Estimates from a network trained on simulations for possibly hypothetical materials (not calculations)

Hf (hafnium) [P6₃/mmc], boron dissolved at low concentration by ML-r²SCAN -> impurity solution energy relative to its pure element 0.30 eV
WNi4 on ZnO(000-1) by ML-r²SCAN -> energy per unit interface area 2.05 J/m^2
C₈H₈AgN₃O₃ [P1̄] by ML-r²SCAN+rVV10 -> predicted E_gap 2.72 eV
AlCuBiSe4I [P1], Cu on Al's site, in the growth that favours it most by ML-r²SCAN with HSE06 band edges (remark: further charges may be stable) -> defect formation energy E^f for a mid-gap Fermi level 0.39 eV